Machine-learning estimates for possibly hypothetical materials (not simulated directly)

Crystal  Functional  Remark  Electron Schottky barrier [eV]
RhTe₂–1L-MoSSe (Se side down) interface  ML-r²SCAN+rVV10 with HSE06 band edges  this method failed a lab check  1.2